Properties predicted by machine learning for real and hypothetical materials.

[ML-RPBE] AgInZnSiSe₄ in Pc, (010)-oriented surface: CO adsorption energy (RPBE) = -0.16 eV
[ML-r2SCAN] CoPtGa₂ in P4/mmm, (101)-oriented surface: r2SCAN-calculated adsorption energy E_ads for CO = -1.44 eV
[an ML model of the study of adsorption in HSE06 (starting from r2SCAN's structures)] Ag₂ZnSiS₄ in C222₁, (131)-oriented surface: energy of adsorption of OH from the Heyd–Scuseria–Ernzerhof (HSE06) functional = 0.55 eV
[an ML model of the study of adsorption in HSE06 (starting from r2SCAN+rVV10's structures)] SiAsS3 in C2/m, (10-1) surface: hybrid-DFT (HSE06) adsorption energy for *H = 1.08 eV
[an ML model of the study of adsorption in HSE06+D4 (starting from r2SCAN+rVV10's structures)] AcSn₃S₄ in Pm3̄n, (211)-oriented surface: ΔE_ads of O (HSE06-D4) = 0.13 eV
[ML-RPBE] Mg2Zn6SnHgSe8S2 in Pc, (010) surface: DFT-RPBE adsorption energy E_ads of C = 4.68 eV
[an ML model of the study of adsorption in HSE06 (starting from r2SCAN+D4's structures)] Hf₅Si₃N in P6₃/mcm, (101̄1)-oriented surface: energy of adsorption of CO from the Heyd–Scuseria–Ernzerhof (HSE06) functional = -2.72 eV
[ML-r2SCAN] Zn₄Ge₄B₁₃As₅P₆ in C2, (201̄)-oriented surface: r²SCAN adsorption energy of H = -0.66 eV
[an ML model of the study of adsorption in HSE06+D4 (starting from r2SCAN's structures)] KCa6Zn13Cu6Pt2 in Pm, (001) surface: ΔE_ads of H (HSE06-D4) = -0.33 eV
[an ML model of the study of adsorption in HSE06+D4 (starting from r2SCAN's structures)] LaPtZnGa₂ in Imm2, (100)-oriented surface: ΔE_ads of O (HSE06-D4) = -1.70 eV
[an ML model of the study of adsorption in HSE06 (starting from r2SCAN's structures)] BaSr2Ag6Ir9 in I-4m2, (001) surface: hybrid-DFT (HSE06) adsorption energy for *N = 1.12 eV
[ML-r2SCAN] LiHf₆InGeTe₁₀ in Pmn2₁, (100)-oriented surface: r²SCAN adsorption energy of Cl = -1.76 eV
[an ML model of the study of adsorption in HSE06+D4 (starting from r2SCAN's structures)] Zn₃₂C₃₁ in Pm3̄m, (110)-oriented surface: ΔE_ads of H (HSE06-D4) = -1.04 eV
[ML-RPBE] CrGe₅Sb₅RuRh₅ in P4/nmm, (001)-oriented surface: DFT-RPBE adsorption energy E_ads of H = 0.00 eV
[ML-RPBE] Li₃Nb₄Mo₈N₁₅ in P4/nmm, (001)-oriented surface: DFT-RPBE adsorption energy E_ads of Cl = -0.97 eV
[ML-r2SCAN] MnAl7 in Fm-3m, (111) surface: r²SCAN adsorption energy of H = -0.07 eV
[ML-RPBE] InHg in P4/mmm, (211)-oriented surface: DFT-RPBE adsorption energy E_ads of H = 0.63 eV
[ML-RPBE] KPt₆Si₄ in P6/mmm, (0001)-oriented surface: DFT-RPBE adsorption energy E_ads of H = -0.32 eV
[ML-RPBE] BaOs₂B₂ in I4/mmm, (001)-oriented surface: OH adsorption energy (RPBE) = -1.25 eV
[ML-RPBE] Ag₃AuRh in P2₁/m, (010)-oriented surface: CO adsorption energy (RPBE) = -1.15 eV
[ML-r2SCAN] La₂Pd₄InP₃ in P4̄m2, (201)-oriented surface: r2SCAN-calculated adsorption energy E_ads for CH₃ = 0.47 eV
[an ML model of the study of adsorption in HSE06 (starting from r2SCAN's structures)] Sr₄Si₇BiPd₆Rh₁₂ in P2₁/c, (001)-oriented surface: hybrid-DFT (HSE06) adsorption energy for *H = -0.60 eV
[an ML model of the study of adsorption in HSE06+D4 (starting from r2SCAN's structures)] Ti₁₆C₅P₃ in Cm, (201)-oriented surface: ΔE_ads of F (HSE06-D4) = -3.25 eV
[an ML model of the study of adsorption in HSE06+D4 (starting from r2SCAN's structures)] W₃Mo₂C₄ in P6₃/mmc, (0001)-oriented surface: ΔE_ads of H (HSE06-D4) = -0.87 eV
[an ML model of the study of adsorption in HSE06+D4 (starting from r2SCAN's structures)] Cr₂Pt₉Zn in P4/mmm, (110)-oriented surface: ΔE_ads(CO) at the HSE06-D4 level = -2.13 eV
[ML-r2SCAN] LiMn₂O₄ (lithium manganese oxide) in C2/m, (010)-oriented surface: r²SCAN adsorption energy of H = -0.93 eV
[an ML model of the study of adsorption in HSE06+D4 (starting from r2SCAN's structures)] Mn₃Ge in Fm3̄m, (110)-oriented surface: ΔE_ads of S (HSE06-D4) = -2.54 eV
[an ML model of the study of adsorption in HSE06+D4 (starting from r2SCAN's structures)] SrGa₆Pb in P6₃/mmc, (0001)-oriented surface: ΔE_ads of N (HSE06-D4) = 0.48 eV
[an ML model of the study of adsorption in HSE06 (starting from r2SCAN's structures)] Ca₃Zn₄P₂ in P6̄2m, (202̄1)-oriented surface: hybrid-DFT (HSE06) adsorption energy for *H = -0.61 eV
[an ML model of the study of adsorption in HSE06 (starting from r2SCAN's structures)] CrZr2VN4 in Imma, (110) surface: hybrid-DFT (HSE06) adsorption energy for *H = -0.23 eV
[ML-RPBE] CrZrTe₄ in P2/m, (111)-oriented surface: DFT-RPBE adsorption energy E_ads of H = 0.29 eV
[ML-RPBE] Tb6Fe4Si3Sn3 in C2/m, (11-2) surface: DFT-RPBE adsorption energy E_ads of S = -2.78 eV